# Output of a DFT surrogate

compound	symmetry	functional	remark	highest zone-center phonon [cm-1]
SrTi2O5	Cmcm	ML-r2SCAN+rVV10	without LO-TO splitting	829